Machine-learning estimates, not calculations

## P6/mmm YCu5(11-21) on Pm-3m CsBr(110)
ML-estimated r2SCAN+rVV10 results
remark: this method failed a lab check: work of separation
interface separation energy: 0.53 J m⁻²

## Cmc21 BaZnF4(010) on Fm-3m K2SnCl6(110)
ML-estimated r2SCAN+rVV10 results
interface separation energy: 0.2 J m⁻²

## orthorhombic P2O5(100)/orthorhombic Al2TiO5(010) interface
ML-estimated r2SCAN+rVV10 results
interface separation energy: 0.27 J m⁻²

## cubic RuAl(110)/hexagonal ZrNi3(10-10) interface
ML-estimated r2SCAN+rVV10 results
interface separation energy: 4.62 J m⁻²

## oP10-CrB4(100)/cubic ScS(100) interface
ML-estimated r2SCAN+rVV10 results
interface separation energy: 2.84 J m⁻²

## hexagonal C(0001)/rock-salt MgO(100) interface
ML-estimated r2SCAN+rVV10 results
remark: this method failed a lab check: work of separation
interface separation energy: 0.41 J m⁻²

## monoclinic ZrTe3(001)/NiAs-type RhTe(10-10) interface
ML-estimated r2SCAN+rVV10 results
interface separation energy: 0.39 J m⁻²

## orthorhombic TaNi3(010)/cubic HfC(100) interface
ML-estimated r2SCAN+rVV10 results
interface separation energy: 3.56 J m⁻²

## cubic perovskite-structured SrVO3(110) with a TiAl(101) overlayer
ML-estimated r2SCAN+rVV10 results
remark: this method has passed no lab check, and failed one on pairs that react
work of interfacial separation per unit area: 2.34 J m⁻²

## tetragonal ZnSiAs2(110)/orthorhombic MoO3(100) interface
ML-estimated r2SCAN+rVV10 results
interface separation energy: 0.69 J m⁻²

## ZrO2(001) (tetragonal zirconia type) with a TiN(001) overlayer
ML-estimated r2SCAN+rVV10 results
remark: this method failed a lab check: a work of adhesion's change between two substrates
work of interfacial separation per unit area: 1.02 J m⁻²

## P4/mbm V3B2(201) on F-43m GaAs(100)
ML-estimated r2SCAN+rVV10 results
remark: this method failed a lab check: work of separation
interface separation energy: 2.71 J m⁻²

## fcc Pb(111)/cubic TaIr3(100) interface
ML-estimated r2SCAN+rVV10 results
interface separation energy: 3.21 J m⁻²

## cubic PbSe(110)/orthorhombic SiSe2(010) interface
ML-estimated r2SCAN+rVV10 results
interface separation energy: 0.29 J m⁻²

## Fm-3m Co2FeSi(110) on P21/c SrNb2O6(010)
ML-estimated r2SCAN+rVV10 results
remark: this method failed a lab check: work of separation
interface separation energy: 1.47 J m⁻²

## orthorhombic Zn2SnO4(101) [spinel (111)]/orthorhombic BaCO3(001) interface
ML-estimated r2SCAN+rVV10 results
interface separation energy: 1.39 J m⁻²

## Pmmn Cu3Ge(001) on P63/mmc Ta2GaC(0001)
ML-estimated r2SCAN+rVV10 results
interface separation energy: 4.11 J m⁻²

## orthorhombic perovskite-structured LaGaO3(100) with a Pt3Sn(111) overlayer
ML-estimated r2SCAN+rVV10 results
remark: this method failed a lab check: a work of adhesion's change between two substrates
work of interfacial separation per unit area: 1.21 J m⁻²

## C2/m Ni3Sn4(100) on I4/mcm Ta2Ni(101)
ML-estimated r2SCAN+rVV10 results
interface separation energy: 4 J m⁻²

## orthorhombic AlGaN2(010) [wurtzite (10-10)]/chalcopyrite MgGeP2(110) interface
ML-estimated r2SCAN+rVV10 results
interface separation energy: 1.52 J m⁻²

## zinc-blende BeTe(110)/monoclinic Cu2SiSe3(010) interface
ML-estimated r2SCAN+rVV10 results
interface separation energy: 1.18 J m⁻²

## M'-GdTaO4(001)/orthorhombic PdSe2(001) interface
ML-estimated r2SCAN+rVV10 results
interface separation energy: 0.32 J m⁻²

## rhombohedral PdCoO2(01-15)/tetragonal Sn(100) interface
ML-estimated r2SCAN+rVV10 results
interface separation energy: 2.58 J m⁻²

## tetragonal TiAl(110)/cubic LaMg2(100) interface
ML-estimated r2SCAN+rVV10 results
interface separation energy: 1.98 J m⁻²

## cubic YPt3(110)/orthorhombic Bi2TeO5(100) interface
ML-estimated r2SCAN+rVV10 results
remark: this method failed a lab check: work of separation
interface separation energy: 1.47 J m⁻²

## hexagonal YB2(10-11)/orthorhombic ZnSiN2(120) interface
ML-estimated r2SCAN+rVV10 results
remark: this method failed a lab check: work of separation
interface separation energy: 2.6 J m⁻²

## cubic ScAl3(111)/perovskite Ti3AlN(111) interface
ML-estimated r2SCAN+rVV10 results
interface separation energy: 3.51 J m⁻²

## C15 MgCu2(100)/hexagonal Cr2AlC(0001) interface
ML-estimated r2SCAN+rVV10 results
interface separation energy: 3.54 J m⁻²

## bcc Li(110)/cubic V3Ge(110) interface
ML-estimated r2SCAN+rVV10 results
interface separation energy: 2.17 J m⁻²

## Ta-ended TaN(0001) (ε-TaN type) with a Ba(110) overlayer
ML-estimated r2SCAN+rVV10 results
remark: this method has passed no lab check, and failed one on pairs that react
work of interfacial separation per unit area: 2.62 J m⁻²

## P6/mmm CoSn(10-10) on P63mc BeO(10-10)
ML-estimated r2SCAN+rVV10 results
remark: this method failed a lab check: work of separation
interface separation energy: 1.06 J m⁻²

## tetragonal NiF2(100)/cubic AlP(110) interface
ML-estimated r2SCAN+rVV10 results
interface separation energy: 1.1 J m⁻²